Approximate values from a learned model for real and hypothetical materials.

crystal & space group & system & method & remark & formation energy at the VBM for charge state 0 [eV] \\
\hline
Nb2S9 & P-1 & As on S's site, in the growth that favours it most & ML-r2SCAN+rVV10 with HSE06 band edges & further charges may be stable & 0.84 \\
Be1 Cd3 Se4 & P$\bar{4}$3m & substitutional vanadium on the Cd site, in the growth that favours it most & ML-r2SCAN+rVV10 with HSE06 band edges & further charges may be stable & 1.14 \\
Li3BS3 & Pnma & Ge on B's site, in the growth that favours it most & ML-r2SCAN with HSE06 band edges & further charges may be stable & 1.48 \\
Al3 F12 Fr2 Li1 & R$\bar{3}$m & interstitial H, in the growth that favours it most & ML-r2SCAN with HSE06 band edges & further charges may be stable & 3.57 \\
Ba2 S4 Ti1 & Pnma & substitutional Br on the S site, in the growth that favours it most & ML-r2SCAN+rVV10 with HSE06 band edges & further charges may be stable & 1.45 \\
Ag2MgSiSe3S & Cm & S vacancy, in the growth that favours it most & ML-r2SCAN with HSE06 band edges & further charges may be stable & 1.55 \\
UZn3C3 & P63/mmc & Ta on U's site, in the growth that favours it most & ML-r2SCAN with HSE06 band edges & further charges may be stable & 1.51 \\
calcium silicon nitride & R$\bar{3}$m & substitutional La on the Ca site, in the growth that favours it most & ML-r2SCAN with HSE06 band edges & further charges may be stable & 2.16 \\